Machine-learning estimates for possibly hypothetical materials (not simulated directly):

According to ML-HSE06 + SOC, InAs/In0.3125Al0.6875Sb on InP(001) (remark: this method failed a lab check) has a conduction-band offset (In$_{0.3125}$Al$_{0.6875}$Sb minus InAs) of 1.03 eV.
According to ML-HSE06 + SOC, ZnSe/In0.5Ga0.5As0.875P0.125 on InAs(001) (remark: this method failed a lab check) has a conduction-band offset (In$_{0.5}$Ga$_{0.5}$As$_{0.875}$P$_{0.125}$ minus ZnSe) of -0.51 eV.
At the ML-HSE06 + SOC level, Ge$_{0.6875}$Si$_{0.3125}$/Ga grown on Si(001) (remark: this method failed a lab check) shows a conduction-band offset (Ga minus Si$_{0.3125}$Ge$_{0.6875}$) of 0.11 eV.
At the ML-HSE06 + SOC level, GaSb$_{0.25}$P$_{0.75}$/Ga$_{0.6875}$Al$_{0.3125}$P grown on In$_{0.0625}$Al$_{0.9375}$P(110) (remark: this method failed a lab check) shows a conduction-band offset (Al$_{0.3125}$Ga$_{0.6875}$P minus GaP$_{0.75}$Sb$_{0.25}$) of 0.08 eV.
At the ML-HSE06 + SOC level, In$_{0.375}$Ga$_{0.625}$As$_{0.4375}$Sb$_{0.5625}$/In$_{0.0625}$Ga$_{0.9375}$As$_{0.3125}$Sb$_{0.6875}$ grown on InP(110) (remark: this method failed a lab check) shows a conduction-band offset (In$_{0.0625}$Ga$_{0.9375}$As$_{0.3125}$Sb$_{0.6875}$ minus In$_{0.375}$Ga$_{0.625}$As$_{0.4375}$Sb$_{0.5625}$) of 0.17 eV.
At the ML-HSE06 + SOC level, In0.9375Ga0.0625As0.1875P0.8125/In0.375Ga0.625As on GaAs(001) (remark: this method failed a lab check) shows a conduction-band offset (In$_{0.375}$Ga$_{0.625}$As minus In$_{0.9375}$Ga$_{0.0625}$As$_{0.1875}$P$_{0.8125}$) of -0.10 eV.
At the ML-HSE06 + SOC level, Al$_{0.0625}$Ga$_{0.9375}$As$_{0.0625}$Sb$_{0.9375}$/In$_{0.5}$Ga$_{0.5}$As$_{0.1875}$P$_{0.8125}$ grown on AlAs$_{0.625}$Sb$_{0.375}$(001) (remark: this method failed a lab check) shows a conduction-band offset (In$_{0.5}$Ga$_{0.5}$As$_{0.1875}$P$_{0.8125}$ minus Al$_{0.0625}$Ga$_{0.9375}$As$_{0.0625}$Sb$_{0.9375}$) of -0.39 eV.
At the ML-HSE06 + SOC level, Ga$_{0.9375}$In$_{0.0625}$P/InP grown on InP(001) (remark: this method failed a lab check) shows a conduction-band offset (InP minus In$_{0.0625}$Ga$_{0.9375}$P) of -0.05 eV.
According to ML-HSE06 + SOC, AlP/Al0.375Ga0.625P on GaAs(001) (remark: this method failed a lab check) has a conduction-band offset (Al$_{0.375}$Ga$_{0.625}$P minus AlP) of 0.26 eV.
At the ML-HSE06 + SOC level, Ga$_{0.875}$Al$_{0.125}$N/In$_{0.1875}$Al$_{0.5625}$Ga$_{0.25}$N grown on GaN(0001) (remark: this method failed a lab check) shows a conduction-band offset (In$_{0.1875}$Al$_{0.5625}$Ga$_{0.25}$N minus Al$_{0.125}$Ga$_{0.875}$N) of -0.06 eV.
According to ML-HSE06 + SOC, Ga$_{0.3125}$Al$_{0.6875}$P/GaP$_{0.75}$As$_{0.25}$ grown on GaAs(001) (remark: this method failed a lab check) has a conduction-band offset (GaAs$_{0.25}$P$_{0.75}$ minus Al$_{0.6875}$Ga$_{0.3125}$P) of 0.32 eV.
At the ML-HSE06 + SOC level, Ga$_{0.9375}$Al$_{0.0625}$N/Ga$_{0.625}$In$_{0.375}$N grown on ZnO(0001) (remark: this method failed a lab check) shows a conduction-band offset (In$_{0.375}$Ga$_{0.625}$N minus Al$_{0.0625}$Ga$_{0.9375}$N) of -0.96 eV.